- AlInPdPtO<sub>8</sub>(121) surface in P2<sub>1</sub>/m: ML-RPBE ΔE_N (RPBE) 1.17 eV
- Hg4BeSe5 in I-4, interstitial H: an ML model of the study of a defect (r2SCAN+rVV10, against HSE06's band edges) (remark: further charges may be stable) E<sub>f</sub>(defect) at E<sub>F</sub> = (E<sub>V</sub> + E<sub>C</sub>)/2 for the most favorable chemical potentials 0.88 eV
- CsLaPtO<sub>3</sub> in R3c: ML-DFT-r2SCAN hole effective mass m<sub>h</sub>* 3.5 m_0
- interface between a-Si<sub>0.9</sub>Zn<sub>0.1</sub>O<sub>1.9</sub> and Ge: ML-r2SCAN with hybrid band edges (remark: a learned potential made the glass; this method failed a lab check) conduction-band offset ΔE<sub>c</sub> (barrier for electrons) 3.92 eV
- Ca<sub>8</sub>Mg<sub>2</sub>Ag(10-1) surface in C2/m: ML-DFT-r2SCAN surface energy σ 0.55 J/m2
- BaLa2Al2TiO9 in P3c1, interstitial Zn: an ML model of the study of a defect (r2SCAN, against HSE06's band edges) (remark: further charges may be stable) E<sub>f</sub>(defect) at E<sub>F</sub> = (E<sub>V</sub> + E<sub>C</sub>)/2 for the most favorable chemical potentials 3.91 eV
- BaLaPt in F-43m, single Ba ↔ La site swap, charge: 0: ML-DFT-r2SCAN ΔE for site exchange of a nearby atom pair -0.13 eV
- interface of β-(In<sub>x</sub>Ga<sub>1−x</sub>)<sub>2</sub>O<sub>3</sub> (x = 0.125) with β-(Al<sub>x</sub>Ga<sub>1−x</sub>)<sub>2</sub>O<sub>3</sub> (x = 0.375), coherently strained to (010)-oriented β-Ga<sub>2</sub>O<sub>3</sub>: an ML model of a dielectric-dependent hybrid+SOC (remark: this method failed a lab check) VBM of the first layer relative to the second layer -0.06 eV
- Ni4B3 on Ge(110): ML-DFT-r2SCAN interface energy 0.98 J/m2
- a-Si<sub>0.292</sub>C<sub>0.708</sub>:H (52 at.% H, mass density 1.553 g cm⁻³): ML-r2SCAN+rVV10 (remark: a learned potential made the glass) formation energy relative to the pure elements -0.10 eV atom⁻¹
- Ba<sub>4</sub>LiCa<sub>2</sub>Zn<sub>3</sub>GaS<sub>11</sub> in P1: ML-r2SCAN+rVV10 hole effective mass m<sub>h</sub>* 1.50 m_0
- Cu<sub>2</sub>V<sub>3</sub>O<sub>6</sub> in I-4: ML-r2SCANh (remark: without LO-TO splitting) top zone-centre optical mode 665 cm^-1
- Ba<sub>2</sub>YbAsBr<sub>3</sub> in P4/mmm: ML-r2SCAN+rVV10 electron effective mass m* 0.49 m_0
- Sr<sub>3</sub>Al<sub>3</sub>NbSi<sub>2</sub>O<sub>14</sub> in P321, Sr-site vacancy: ML-DFT-HSE06 (remark: further charges may be stable) (+1/0) charge transition level above the VBM 0.70 eV
- CsSb<sub>2</sub>ClO<sub>8</sub> in C2: ML-DFT-r2SCAN E<sub>form</sub> -1.04 eV atom⁻¹
- Ni alloyed with C (T = 900 K): ML-DFT-r2SCAN free energy of grain boundary segregation -0.79 eV
- LaPt<sub>4</sub>Bi<sub>4</sub> in P6<sub>3</sub>/mmc, single Bi ↔ La site swap, charge: 0: ML-DFT-r2SCAN ΔE for site exchange of a nearby atom pair 1.24 eV
- YBe<sub>2</sub>B<sub>4</sub> in Immm: ML-DFT-r2SCAN E<sub>form</sub> -0.40 eV atom⁻¹
- PtSb on Si(110): ML-DFT-r2SCAN interface energy -0.02 J/m2
- Lu<sub>3</sub>Pu<sub>2</sub>UIn<sub>6</sub>O<sub>24</sub> in Cmcm: ML-r2SCAN+U E<sub>form</sub> -2.56 eV atom⁻¹
- Sr<sub>2</sub>Y<sub>2</sub>O<sub>5</sub> in Pbcm: ML-DFT-HSE06 estimated energy gap 4.90 eV
- BaZrO<sub>3</sub>(110)/In<sub>4</sub>Se<sub>3</sub>(010) interface: ML-r2SCAN+rVV10 with HSE06 band edges VBM of the film relative to the substrate -2.85 eV
- WS<sub>2</sub>(0001) contacted by Ta<sub>2</sub>Ni(110): ML-r2SCAN+rVV10 with HSE06 band edges (remark: this method failed a lab check) electron Schottky barrier 0.62 eV
- Bi<sub>2</sub>O<sub>2</sub>(TeO<sub>4</sub>) in C2/c, O-site vacancy, in the growth that favours it most: ML-r2SCAN with HSE06 band edges (remark: further charges may be stable) E<sub>form</sub> (E<sub>F</sub> at midgap) 0.71 eV